Estimates, from a fitted model

Table. ML-estimated refractive index.
K0.9Na0.1FeS2O8 (C2/m, no. 12): 1.69
BeCl1.94F0.06: 1.60
europium trihydride (EuH3): 2.73
CaDy2BeO5: 1.95
Bi2Si2O7: 2.02
HNO3: 1.57
Ru3Bi4SO15: 2.62
GaCsHfO4: 1.78
Mg3Fe2Ge3O12: 1.94
V4Sm2O13: 2.06
K0.3Au0.7MnF3: 1.61
MnCaSiS4: 2.22
NaGeI3: 2.42
Y4Cs3S5N3O16: 1.68
Sb6Te10Pb: 5.75
SrMnSi2O6: 1.71